Surrogate-model predictions

At the estimated r²SCAN+rVV10 level, CuAl2-type Ta2Si(101) with a Co(0001) overlayer (remark: this method has passed no lab check, and failed one on pairs that react) shows an interface separation energy of 4.16 J/m^2.

According to estimated r²SCAN+rVV10, Cmce FeSi2(010) with a P-1 HfZrO4(001) [baddeleyite (001)] overlayer has a work of separation per unit area of 1.25 J/m^2.

At the estimated r²SCAN+rVV10 level, Pnma SnSe(100) with an Im-3m Nb(111) overlayer (remark: this method failed a lab check: work of separation) shows a work of separation per unit area of 2.66 J/m^2.

According to estimated r²SCAN+rVV10, Pnma PtSi(011) with a Pm-3m YPt3(111) overlayer has a work of separation per unit area of 3.15 J/m^2.

According to estimated r²SCAN+rVV10, Pnma IrSi(010) with a Fm-3m PrH2(110) overlayer has a work of separation per unit area of 2.33 J/m^2.

According to estimated r²SCAN+rVV10, P63mc CdSe(0001)A with a Pnma Ca2Si(100) overlayer has a work of separation per unit area of 1.16 J/m^2.

At the estimated r²SCAN+rVV10 level, R-3c LaCuO3(10-14) with a Fd-3m ZrMo2(110) overlayer shows a work of separation per unit area of 6.49 J/m^2.

At the estimated r²SCAN+rVV10 level, Pm-3m NiAl(110) with a Fm-3m Fe3Si(110) overlayer shows a work of separation per unit area of 4.03 J/m^2.

At the estimated r²SCAN+rVV10 level, I4/m Nb4N5(001) on Pm-3m AuZn(100) shows a work of separation per unit area of 1.89 J/m^2.

According to estimated r²SCAN+rVV10, I4/mmm Sr4As2O(001) with a Fm-3m Al(111) overlayer (remark: this method failed a lab check: work of separation) has a work of separation per unit area of 1.03 J/m^2.

According to estimated r²SCAN+rVV10, Im-3m Cs(100) with an Im-3m Fe(110) overlayer has a work of separation per unit area of 0.76 J/m^2.

According to estimated r²SCAN+rVV10, Pm-3m LaCd(100) on Pm-3n Nb3Au(100) has a work of separation per unit area of 2.69 J/m^2.

At the estimated r²SCAN+rVV10 level, Im-3m Na(111) with a Fm-3m Pt(111) overlayer shows a work of separation per unit area of 2.19 J/m^2.

At the estimated r²SCAN+rVV10 level, Im-3m Mo(110) on P63/mmc Hf2S(10-10) shows a work of separation per unit area of 3.73 J/m^2.

According to estimated r²SCAN+rVV10, P63/mmc Hf3Al3C5(0001) with a P63/m Nb3Se4(11-20) overlayer has a work of separation per unit area of 1.49 J/m^2.

At the estimated r²SCAN+rVV10 level, P-421m BaS3(100) with a P-421m BaTe3(100) overlayer shows a work of separation per unit area of 0.44 J/m^2.